Ag3TaSeS3 in R3m by ML-r2SCAN+rVV10 -> bulk modulus B0 25 GPa
TaRh3 in contact with diamond(100) by ML-r2SCAN meta-GGA -> interfacial energy 4.4 J/m^2
Pd(001) on Li2O(110) (antifluorite structure) by ML-r2SCAN+rVV10 with HSE06 band edges -> Schottky barrier to the conduction band 4.0 eV
YAs in contact with ZnO(000-1) by ML-r2SCAN meta-GGA -> interfacial energy -1.8 J/m^2
monolayer GaTe on Ir(110) by ML-r2SCAN+rVV10 with HSE06 band edges (remark: this method failed a lab check) -> Schottky barrier to the conduction band 0.8 eV
triclinic BiZnO3 in P-1, No. 2, (011) surface plane by ML-r2SCAN meta-GGA -> E_surf 0.7 J/m^2
Tl(0001) on SrO(110) (rock salt structure) by ML-r2SCAN+rVV10 with HSE06 band edges -> Schottky barrier to the conduction band 1.6 eV
amorphous Ca64N36 by ML-r2SCAN meta-GGA (remark: a learned potential made the glass; the modulus is about 15% above a fully relaxed glass's) -> elastic modulus (E) 39 GPa